1. Pm-3n Nb3Sn(100) on Fm-3m YN(100): ML-r2SCAN+rVV10 (remark: this method failed a lab check) interfacial work of separation 2.13 J/m²
2. Bi4Se3 (0001)/YB6 (111) interface: ML-r2SCAN+rVV10 (remark: this method failed a lab check) interfacial work of separation 0.51 J/m²
3. Cu3NbSe4 (110)/Ag3PO4 (110) interface: ML-r2SCAN+rVV10 (remark: this method failed a lab check) interfacial work of separation 1.02 J/m²
4. La2Zr2O7 (110)/BaAg2 (011) interface: ML-r2SCAN+rVV10 (remark: this method failed a lab check) interfacial work of separation 0.76 J/m²
5. Pn-3m Ag2O(110) on Pm-3m BaSnO3(110): ML-r2SCAN+rVV10 (remark: this method failed a lab check) interfacial work of separation 1.27 J/m²
6. SiC (111)B (F-43m)/orthorhombic BiVO4 (010) interface: ML-r2SCAN+rVV10 (remark: this method failed a lab check) interfacial work of separation 2.10 J/m²
7. CaZn2As2 (0001)/Na2PtO2 (011) interface: ML-r2SCAN+rVV10 (remark: this method failed a lab check) interfacial work of separation 0.69 J/m²
8. BaO (100)/rhombohedral LaAlO3 (01-12) interface, fit 3: ML-r2SCAN+rVV10 (remark: this method failed a lab check) interfacial work of separation 1.10 J/m²
9. Ni3Ge (100)/CaHI (001) interface: ML-r2SCAN+rVV10 (remark: this method failed a lab check) interfacial work of separation 0.72 J/m²
10. Fm-3m HfO2(110) on Pnnm RuSb2(110): ML-r2SCAN+rVV10 (remark: this method failed a lab check) interfacial work of separation 0.75 J/m²
11. Pm-3m LuMg(110) on Cmcm ZrSi2(010): ML-r2SCAN+rVV10 (remark: this method failed a lab check) interfacial work of separation 3.72 J/m²
12. Nb3Se4 (11-20)/Al (100) interface: ML-r2SCAN+rVV10 (remark: this method failed a lab check) interfacial work of separation 0.94 J/m²
13. rhombohedral GeTe (11-20)/MgPSe3 (0001) interface: ML-r2SCAN+rVV10 (remark: this method failed a lab check) interfacial work of separation 0.24 J/m²
14. ZnSe (100)/TiSe2 (0001) interface: ML-r2SCAN+rVV10 (remark: this method failed a lab check) interfacial work of separation 0.41 J/m²
15. CuS2 (100)/GaAs (111)B interface: ML-r2SCAN+rVV10 (remark: this method failed a lab check) interfacial work of separation 0.88 J/m²
16. Pt (100)/Ba2PdF6 (100) interface: ML-r2SCAN+rVV10 (remark: this method failed a lab check) interfacial work of separation 0.73 J/m²